Estimated by a model fitted to DFT

| formula | theory | remark | separation work [J m-2] |
|---|---|---|---|
| Ti-terminated Ti2AlN(0001) covered by Li(110) | ML-estimated r²SCAN+rVV10 | this method has passed no lab check, and failed one on pairs that react | 2.3 |